Machine-learning estimates, not calculations

With ML-estimated HSE06, we obtain for a single Mn interstitial as a nearest neighbour of Be substituting for Si in diamond cubic Si (Fd-3m) a neutral-state association energy of 3.47 eV.
Calculations on Lu on Hf's site next to Sn on Hf's site in HfO2 (Pca21) with ML-predicted HSE06 yield a binding energy (positive if they attract) (between neutral defects) of 0.14 eV.
Calculations on the nearest-neighbour pair of Mo occupying one Al site and an interstitial Ni atom in w-AlN with ML-predicted HSE06 yield a pair binding energy at total charge +2 of -0.03 eV.
With ML-predicted HSE06, we obtain for the nearest-neighbour pair of the Mo-on-Ga substitution and Li at an interstitial site in monoclinic Ga2O3 a binding energy (positive if they attract) (Mo_Ga(0) + Li_i(+1) → Mo_Ga–Li_i(+1)) of 0.08 eV.
Calculations on Fe at an Al site paired with a Nb_Al substitution in α-Al2O3 with surrogate HSE06 yield a binding energy (positive if they attract) (Fermi level at the conduction band's bottom) of 0.09 eV.